ML estimates for possibly hypothetical materials

KIn6SbAs4Te2 [#115], Sn-for-In substitution, at the chemical potential limit most favorable to the defect by ML-r2SCAN with HSE06 band edges (remark: further charges may be stable) -> formation energy with Fermi level in mid gap 0.10 eV
GeSiS3 [#14], N-for-S substitution, at the chemical potential limit most favorable to the defect by ML-r2SCAN+rVV10 with HSE06 band edges (remark: further charges may be stable) -> formation energy with Fermi level in mid gap 1.48 eV
Nb2Hg3TeS11 [#43], S-on-Te antisite defect, at the chemical potential limit most favorable to the defect by ML-r2SCAN+rVV10 with HSE06 band edges (remark: further charges may be stable) -> formation energy with Fermi level in mid gap -0.03 eV
Zn2GeSiP4 [#82], O-for-P substitution, at the chemical potential limit most favorable to the defect by ML-r2SCAN with HSE06 band edges (remark: further charges may be stable) -> formation energy with Fermi level in mid gap 2.42 eV